Estimates for ideal, clean interfaces

Within ML-r2SCAN+rVV10, P3221 SiO2(10-10) on Fd-3m C(110) is found to have an interface separation energy of 2.14 J/m2.
a film of Fd-3m ZnGa2O4(110) on Pnma SrSnO3(001) was studied in ML-r2SCAN+rVV10, where its interface separation energy equals 2.72 J/m2.